{"formula": "ordered ZrGe0.25Si1.75", "sg": "P-1", "xc": "ML-r²SCAN", "ε″ (interband, 2 eV)": 25.2}
{"formula": "Zr4Pb", "sg": "Imma", "xc": "ML-r²SCAN", "ε″ (interband, 2 eV)": 21.7}
{"formula": "Co3OsPt6Sn3Zn3", "sg": "I-4", "xc": "ML-r²SCAN", "ε″ (interband, 2 eV)": 22.5}
{"formula": "PrSi2Zn4", "sg": "Cmmm", "xc": "ML-r²SCAN", "ε″ (interband, 2 eV)": 28.6}
{"formula": "Y11Mg2Zn3In4Sn11", "sg": "C2", "xc": "ML-r²SCAN", "ε″ (interband, 2 eV)": 23.1}
{"formula": "DyGe6Pd7Sm3", "sg": "P3m1", "xc": "ML-r²SCAN", "ε″ (interband, 2 eV)": 12.9}
{"formula": "Ca2Ge3Pd", "sg": "Cm", "xc": "ML-r²SCAN", "ε″ (interband, 2 eV)": 19.2}
{"formula": "ordered Mg0.7Zn0.3", "sg": "C2/m", "xc": "ML-r²SCAN", "ε″ (interband, 2 eV)": 14.8}
{"formula": "Pd2CuZn3Ga3", "sg": "P-62m", "xc": "ML-r²SCAN", "ε″ (interband, 2 eV)": 21.0}
{"formula": "CoHfZnSc", "sg": "F-43m", "xc": "ML-r²SCAN", "ε″ (interband, 2 eV)": 15.7}
{"formula": "Al2Sc3Zn4", "sg": "C2/m", "xc": "ML-r²SCAN", "ε″ (interband, 2 eV)": 13.4}
{"formula": "Nb2PdTi2", "sg": "I4/mmm", "xc": "ML-r²SCAN", "ε″ (interband, 2 eV)": 26.5}